Rough figures, taken from calculations and perturbed at random.

The n-type Schottky barrier height obtained with approximate r²SCAN with HSE06 band edges for ZrB₂ in contact with BAs(001) (remark: this method failed a lab check: a barrier's change between two contacts on one III–V crystal; this method failed a lab check: a barrier's change between two nitrides or other such compounds on Si or Ge) is about 0.52 eV.
Q: What is the approximate r²SCAN+rVV10 with HSE06 band edges n-type Schottky barrier height for I4/mmm VNi3(101) on F-43m GaP(110) (remark: this method failed a lab check: a barrier's change between two metals on one substrate)? A: 1.32 eV.
Applied to Lu in contact with 6H-SiC(0001) (remark: this method failed its lab check), approximate r²SCAN with HSE06 band edges gives the n-type Schottky barrier height as 1.41 eV.
Within the approximate r²SCAN with HSE06 band edges approximation, the n-type Schottky barrier height for YGe in contact with Si(111) takes the value about 0.13 eV.
Based on approximate r²SCAN+rVV10 with HSE06 band edges, the n-type Schottky barrier height for Cr(110) in contact with LaScO₃(010) is estimated at about 2.6 eV.
Approximate r²SCAN with hybrid band edges puts the electron barrier height for amorphous Si₂Tb₂O₇ deposited on single-layer WSe₂ (remark: a learned potential made the glass; this method failed its lab check; 4f levels left out) at 1.1 eV.
The approximate r²SCAN+rVV10 with HSE06 band edges value of the n-type Schottky barrier height for monolayer SnSe2 on PtTe2 (remark: this method failed a lab check: a barrier's change between two contacts, against spectra) is about 0.5 eV.
We report the approximate r²SCAN with HSE06 band edges n-type Schottky barrier height for TiAl₃ in contact with Ga₂AsSb(110) (remark: this method failed its lab check) as about 0.03 eV.
The n-type Schottky barrier height that approximate r²SCAN with HSE06 band edges assigns to ZrCu₅ in contact with c-BN(110) (remark: this method failed its lab check) is 2.4 eV.
Applied to the LaCu₂(10-10)/InGaZnO₄(11-20) interface (remark: this method failed a lab check: a barrier's change between two metals on one substrate), approximate r²SCAN+rVV10 with HSE06 band edges gives the n-type Schottky barrier height as 0.11 eV.
[approximate r²SCAN+rVV10 with HSE06 band edges] The n-type Schottky barrier height for Rh(111) on LaAlO3(10−14) (rhombohedral perovskite structure) is about 2.1 eV.
Going by approximate r²SCAN with HSE06 band edges, the n-type Schottky barrier height for V₃Pd in contact with CdZnTe₂(001) (remark: this method failed its lab check) should be about 1.0 eV.
